| Formula | Symmetry | Functional | Estimated band gap [eV] |
|---|---|---|---|
| Ca6ZnSiO9 | P312 | ML-GW (G0W0 from r2SCAN) | 5.8 |
| C₁₃H₁₁CdSbO₇ | #2 | ML-hybrid DFT (HSE06) | 4.1 |
| ThPNS₂ | #129 | ML-hybrid DFT (HSE06) | 0.5 |
| Y₃OsCl₃ | #11 | ML-hybrid DFT (HSE06) | 0.2 |
| GeSi₄O₂S₄ | #119 | ML-QSGW | 4.3 |
| BiTiO3 | Fd-3m | ML-hybrid DFT (HSE06) | 0.0 |
| Sr2Be2HfO6 | R-3m | ML-hybrid DFT (HSE06) | 5.3 |
| BaY₂O₂ | #21 | ML-hybrid DFT (HSE06) | 0.0 |
| Ca₃As₂S₆ | #14 | ML-hybrid DFT (HSE06) | 2.6 |
| RbAlTe₂ | #122 | ML-GW (G0W0 from r2SCAN) | 3.7 |
| Mg₂HgZn₂S₅ | #119 | ML-GW (G0W0 from r2SCAN) | 3.1 |
| Ti₆V₃Te₁₂Ir₃Pd₃S₈ | #1 | ML-hybrid DFT (HSE06) | 0.2 |